Values estimated by a neural network for materials that may not exist (not simulated directly).

When Sn(100) bonded to PbWO4(001) is calculated with ML-r²SCAN+rVV10 with HSE06 band edges, the n-type Schottky barrier is 1.1 eV. We ran ML-r²SCAN+D3 on non-crystalline Ge51S49 (remark: a learned potential made the glass) and found that its formation energy E_f is -0.2 eV atom⁻¹.